CaNiSi<sub>2</sub>O<sub>6</sub> (space group C2/c) | ML-HSE06 | electronic contribution to the dielectric constant: 3.05